Specification: ML-estimated elastic stiffness c_11 of Co$_{2}$LuSi$_{2}$C, 370 gigapascals